Machine-learning estimates, not calculations

## La(0001) (P63/mmc) on a NiSi(001) (Pnma) substrate
ML-predicted r²SCAN+rVV10 results
work of separation: 3.04 J/m²

## Ti6O(10-10) (P-31c) on an AlGaN2(110) (Pmc21) [wurtzite (10-10)] substrate
ML-predicted r²SCAN+rVV10 results
remark: this method failed a lab check: work of separation
work of separation: 3.38 J/m²

## Ti3O(10-10) (P-31c) on a ZrMo2(111) (Fd-3m) substrate
ML-predicted r²SCAN+rVV10 results
work of separation: 4.49 J/m²

## Pm(0001) (P63/mmc) on a TiH2(112) (I4/mmm) substrate
ML-predicted r²SCAN+rVV10 results
work of separation: 2.25 J/m²

## Cr5B3(101) (I4/mcm) on an Al(100) (Fm-3m) substrate
ML-predicted r²SCAN+rVV10 results
work of separation: 4.1 J/m²

## HfO2(101) (P42/nmc) on a La2O2Se(0001) (P-3m1) substrate
ML-predicted r²SCAN+rVV10 results
work of separation: 1.64 J/m²

## Ni2In3(10-10) (P-3m1) on a Cr3C(001) (Pnma) substrate
ML-predicted r²SCAN+rVV10 results
work of separation: 3.82 J/m²

## PbS(111) (Fm-3m) on a Sb2Te3(0001) (R-3m) substrate
ML-predicted r²SCAN+rVV10 results
work of separation: 0.31 J/m²

## Cu2MgSiSe4(110) (Pmn21) on an AlGaN2(110) (Pmc21) [wurtzite (10-10)] substrate
ML-predicted r²SCAN+rVV10 results
work of separation: 0.91 J/m²

## InTe(111) (Fm-3m) on a NaTmS2(10-14) (R-3m) substrate
ML-predicted r²SCAN+rVV10 results
remark: this method failed a lab check: work of separation
work of separation: 0.64 J/m²

## Fm-3m Co(100) on P4/mmm MnPd(001)
ML-predicted r²SCAN+rVV10 results
work of separation: 4.4 J/m²

## Nb(110) (Im-3m) on a CrB(021) (Cmcm) substrate
ML-predicted r²SCAN+rVV10 results
work of separation: 6.64 J/m²